Within ML-r²SCAN+rVV10, the Ta_Li + Li_Ta antisite pair in lithium orthotantalate (Pnma) (charge: 0) is found to have an energy to exchange two nearby atoms of 4.18 eV.
Within ML-r2SCAN, In and Ni on each other's sites in Sm11Ni4In9 (Cmmm) (charge: 0) is found to have an energy to exchange two nearby atoms of 1.43 eV.
Within ML-r2SCAN, the Zn_Y + Y_Zn antisite pair in yttrium zinc silicide (YZn$_4$Si$_2$) (Cmmm) (charge: 0) is found to have an energy to exchange two nearby atoms of 2.69 eV.
The Ca_K + K_Ca antisite pair in potassium calcium plutonium oxide (K$_3$CaPu$_2$O$_6$) (C2/m) (charge: 0) was studied in ML-r²SCAN+U, where its energy to exchange two nearby atoms equals 0.41 eV.
Within ML-r2SCAN, Mn and Zn on each other's sites in MnZn2InS4 (I-42m) (charge: 0) is found to have an energy to exchange two nearby atoms of -0.09 eV.
Within ML-r2SCAN, B and Si on each other's sites in Ca3Si2B6O16 (P-1) (charge: 0) is found to have an energy to exchange two nearby atoms of 0.87 eV.
Within ML-r2SCAN, the Al_Ti + Ti_Al antisite pair in aluminum titanium oxide (Al$_2$Ti$_7$O$_6$) (C2/m) (charge: 0) is found to have an energy to exchange two nearby atoms of 2.45 eV.
Ba and Cu on each other's sites in BaCu2InSe4 (I-42m) (charge: 0) was studied in ML-r²SCAN+rVV10, where its energy to exchange two nearby atoms equals 2.26 eV.
Within ML-r2SCAN, Mo and P on each other's sites in MoP2 (Cmc21) (charge: 0) is found to have an energy to exchange two nearby atoms of 4.91 eV.
Within ML-r2SCAN, the Pt_Ca + Ca_Pt antisite pair in calcium platinum oxide (Ca$_2$Pt$_3$O$_8$) (C2/m) (charge: 0) is found to have an energy to exchange two nearby atoms of 3.55 eV.
Within ML-r2SCAN, the Hf_Sr + Sr_Hf antisite pair in strontium hafnium nitride (SrHfN$_2$) (P4/nmm) (charge: 0) is found to have an energy to exchange two nearby atoms of 3.61 eV.
The Sn_Co + Co_Sn antisite pair in Co-Sn compound CoSn (Pm$\bar{3}$m) (charge: 0) was studied in ML-r2SCAN, where its energy to exchange two nearby atoms equals 2.13 eV.